Throughout this document, values are a machine-learned model's estimates of what the named functional would produce, not calculations or measurements. Some random noise has been added.

Our estimated hybrid DFT (HSE06) estimate of the binding energy (positive if they attract) (between neutral defects) for the P–Pd complex (P(O)–Pd(Si)) in ZrSiO4 (I41/amd) is about 6.41 eV.
For the Hf_i–Cr_i center in rutile titanium(IV) oxide, the pair binding energy (neutral defects, energy released on pairing) at the estimated hybrid DFT (HSE06) level of theory is -0.8 eV.
Evaluating the binding energy (positive if they attract) (between neutral defects) for the (Sn_Hf + B_i) complex in monoclinic HfO2 (#14) with estimated hybrid DFT (HSE06) gives 1.19 eV.
In this work, the pair binding energy for neutral pair from neutral constituents (positive means attraction) for a lanthanum–nickel defect pair (La_Ga–Ni_Ga) in monoclinic gallium oxide at the estimated hybrid DFT (HSE06) level is 0.23 eV.
According to estimated hybrid DFT (HSE06), the complex binding energy (energy released on pairing) for neutral defects for H on N's site next to interstitial C in BN (F-43m) equals 7.2 eV.
Here the association energy (isolated defects minus complex) for neutral defects for interstitial B next to interstitial Ru in HfSiO4 (I41/amd) is given by estimated hybrid DFT (HSE06) as about 1.15 eV.
